Q: What does an ML model of the study of adsorption in HSE06+D4 (starting from r2SCAN's structures) give for a (012) slab of PtPd5Sc6 (Immm)?
A: The HSE06+D4 adsorption energy of hydrogen is -0.8 eV.